CrSeI in F-43m by ML-hybrid DFT (HSE06) => predicted band-gap energy 1.37 eV